Approximate values from a learned model for known or invented materials (not simulated directly):

ML-r²SCAN predicts that Cs8H3S in R-3m, #166 has a modulus of elasticity in shear of 3.60 GPa.